Estimates, from a fitted model

# ML-estimated work function [eV]; ML-estimated highest phonon frequency [cm⁻¹]
Mn(GdTe2)2: 4.39 181
La0.32Sr0.68B6: 2.54 1165
Os0.96Mn0.04: 5.11 240
CBr: 4.86 1342
Zn0.62Sn1.38N2: 4.69 676
Ho0.04Li0.96InGe: 3.77 287
Cu2VAs2: 4.67 302
Zr0.6Ti0.4C0.91: 4.08 612
Mg0.84Cd0.16: 3.72 266
HfK2Cl6: 4.86 330
Ta2H5PbBrN6O: 5.13 2865
Ge0.97P0.03: 4.76 354
CeB2 [P6/mmm]: 2.21 712
Ni0.01Pd0.99: 5.36 218
Cs0.48Rb0.52: 1.90 128
GdO66: 5.86 1621